{"formula": "YI3 (yttrium triiodide)", "sg": "R-3c, #167", "xc": "ML-r2SCAN", "remark": "without LO-TO splitting", "highest zone-center phonon [cm-1]": 182}
{"formula": "RhSbSe", "sg": "Pca21, #29", "xc": "ML-r2SCAN", "electron effective mass [m_e]": 0.88}
{"formula": "Na3Mg4Cd2As5", "sg": "P-1, #2", "case": "(1-10)-oriented surface, from the bulk band edges", "xc": "ML-r²SCAN+rVV10", "ionization potential [eV]": 3.80}
{"formula": "Fd-3m LaPt2(111) on P21/m Ir4Si5(001)", "xc": "ML-r²SCAN+rVV10", "remark": "this method failed a lab check", "work of separation [J/m²]": 3.34}
{"formula": "perovskite calcium iridate", "xc": "ML-r2SCAN", "plasma frequency [eV]": 1.92}
{"formula": "Co(0001)–Ta2O5(110) interface", "xc": "ML-r²SCAN+rVV10 with HSE06 band edges", "electron barrier [eV]": 1.75}
{"formula": "KF(100)/AgInS2(110) interface", "xc": "ML-r²SCAN+rVV10 with HSE06 band edges", "valence offset (film less substrate) [eV]": -3.37}
{"formula": "Rb2Ba3Na3Tm3As2Se15", "sg": "C2, #5", "case": "vanadium atom occupying a Tm lattice site", "xc": "ML-r²SCAN+rVV10 with HSE06 band edges", "remark": "further charges may be stable; 4f levels left out", "transition level above valence band (+1/0) [eV]": 0.52}